Machine-learning estimates, not calculations

When one Be atom in an interstitial position directly beside the C-on-O substitution in α-quartz SiO2 (P3221) is calculated with estimated HSE06, the binding energy associated with C_O(-2) + Be_i(0) → C_O–Be_i(-2) is 1.14 eV.
We ran ML-predicted HSE06 on Si on the N site beside B in place of one Ga atom in wurtzite GaN and found that its defect-pair binding energy for B_Ga(0) + Si_N(+3) → B_Ga–Si_N(+3) is 2.49 eV.
We ran ML-estimated HSE06 on In at a site normally held by Hf with Nb at a site normally held by Hf as its nearest neighbour in monoclinic HfO2 and found that its binding energy (positive if they attract) (In_Hf(-1) + Nb_Hf(-1) → In_Hf–Nb_Hf(-2)) is -0.16 eV.
We ran estimated HSE06 on Nb on Ti's site next to interstitial vanadium (V, which isn't a vacancy) in rutile TiO2 (P42/mnm) and found that its association energy (isolated defects minus complex) for Nb_Ti^{0} + vanadium_i^{0} → (Nb_Ti-vanadium_i)^{0} is 0.29 eV.
We ran surrogate HSE06 on the nearest-neighbour configuration of one As atom in place of a host C atom and one F atom in an interstitial position in 4H-SiC and found that its fixed-charge binding energy (q = +2) is -0.36 eV.
We ran surrogate HSE06 on Mn in place of one Si atom next to an O_i interstitial in silicon and found that its fixed-charge binding energy for Mn_Si(-1) + O_i(0) → Mn_Si–O_i(-1) is 0.38 eV.
We ran ML-HSE06 on Be in place of one Al atom paired with F replacing an O atom in α-Al2O3 and found that its binding energy of the pair in charge state 0 is 1.02 eV.
We ran ML-estimated HSE06 on potassium on the silicon site beside arsenic substituting for silicon in zinc-blende SiGe (an ordered alloy) (remark: shallow levels aren't counted) and found that its transition level above valence band (-1/-2) is 0.8 eV.
We ran estimated r2SCAN on Ga substituting Si and migrating via a Si vacancy in fluorite-type NiSi2 and found that its hopping barrier for long-range diffusion is 1.74 eV.
When Re in interstitial configuration in charge state +2 in HfSiO4 (zircon-type) is calculated with estimated r2SCAN, the migration barrier is 1.48 eV.
We ran estimated HSE06 on aluminum substituting for indium next to substitutional barium on the indium sublattice in bixbyite In2O3 (remark: shallow levels aren't counted) and found that its transition level above valence band (0/-1) is 1.13 eV.
When a nearest-neighbor pair of a Fe atom at an interstitial site and In in place of one Si atom in beta-Si3N4 (P63/m) is calculated with estimated HSE06 (remark: shallow levels aren't counted), the ε(+1/0) − E_V is 1.35 eV.
We ran surrogate HSE06 on Ca on In's site next to interstitial Ni in zinc-blende InP (F-43m) and found that its reaction energy gain for Ca_In(-1) + Ni_i(+1) → Ca_In–Ni_i(0) is 0.57 eV.
When a nearest-neighbor pair of Si at a Se site and C replacing a Zn atom in cubic ZnSe is calculated with ML-predicted HSE06, the binding energy (positive if they attract) (C_Zn(+2) + Si_Se(0) → C_Zn–Si_Se(+2)) is 1.36 eV.
We ran estimated HSE06 on the nearest-neighbour configuration of Fe occupying one Al site and Zn occupying one Al site in wurtzite AlN and found that its binding energy (positive if they attract) (Fe_Al(-1) + Zn_Al(-1) → Fe_Al–Zn_Al(-2)) is -0.49 eV.
When the Nb_Ga-Cr_i pair in zinc-blende GaAs is calculated with ML-HSE06 (remark: shallow levels aren't counted), the ε(+2/+1) measured down from the conduction band edge is 0.97 eV.
When Na substituting for Hf with Ca at a site normally held by Hf as its nearest neighbour in HfZrO4 (Pc) (an ordered alloy) is calculated with ML-HSE06, the neutral complex dissociation energy is 1.03 eV.
When interstitial Ni diffusion in ZnO (P63mc) (wurtzite, charge 0) is calculated with surrogate r2SCAN, the kinetic barrier to long-range diffusion is 0.76 eV.
We ran ML-HSE06 on Cu in place of one Mo atom next to a Nb atom occupying a Mo site in 2H-MoS2 (P63/mmc) (remark: shallow levels aren't counted) and found that its thermodynamic charge transition level (-2/-3) from the valence band is 1.18 eV.
We ran estimated r2SCAN on S_Te–V_Te pair [+1] in zinc-blende ZnTe and found that its migration barrier is 1.74 eV.
We ran ML-predicted HSE06 on Cd at a site normally held by B in the first coordination shell of the N_As substitutional defect in cubic BAs (F-43m) and found that its charge-conserving binding energy for Cd_B(-1) + N_As(0) → Cd_B–N_As(-1) is 1.3 eV.
When Be at an interstitial site next to In substituting for Y in bixbyite Y2O3 is calculated with ML-estimated HSE06 (remark: shallow levels aren't counted), the position of the +2/0 level above the VBM is 4.26 eV.
When Ta at a B site beside a C atom occupying a B site in h-BN (P63/mmc) is calculated with ML-estimated HSE06 (remark: shallow levels aren't counted), the energy of the +1/0 transition below the conduction band bottom is 2.01 eV.
When the As_O-Sr_Zr pair in monoclinic ZrO2 is calculated with ML-estimated HSE06 (remark: shallow levels aren't counted), the -1/-3 level relative to the VBM is 3.08 eV.
We ran ML-HSE06 on an interstitial Co atom in the first coordination shell of a single S atom replacing As in cubic AlAs and found that its pair binding energy (S_As(+1) + Co_i(+1) → S_As–Co_i(+2)) is -0.44 eV.
We ran ML-estimated HSE06 on a Ta_La substitution beside Re replacing an Al atom in rhombohedral LaAlO3 (R-3c) (remark: shallow levels aren't counted) and found that its transition level above valence band (+5/+4) is 1.99 eV.
When Ge in interstitial configuration [0] in ZnS (zinc-blende) is calculated with ML-predicted r2SCAN, the migration energy is 0.73 eV.
We ran estimated HSE06 on vacancy-mediated Ge_Cd (V_Cd partner) in the 0 charge state in CdTe (F-43m) (zinc-blende) and found that its energy barrier for diffusion (excluding formation) is 1.85 eV.
We ran ML-predicted HSE06 on the 1NN complex of Be on the La sublattice with the Na interstitial in A-La2O3 and found that its binding energy of the +1 complex is 0.72 eV.
When the 1NN complex of a single Sn atom replacing Si with Cl substituting for O in orthorhombic Si2N2O is calculated with estimated HSE06, the charge-conserving binding energy for Cl_O(+1) + Sn_Si(0) → Cl_O–Sn_Si(+1) is 0.38 eV.
When substitutional Re on the Si sublattice diffusing with a Si vacancy in CoSi2 (Fm-3m) (fluorite-type) is calculated with estimated r2SCAN, the kinetic barrier to long-range diffusion is 2.41 eV.
We ran estimated HSE06 on interstitial C immediately neighbouring Li at a site normally held by Mg in rock-salt MgO and found that its charge-neutral pair binding energy is 4.25 eV.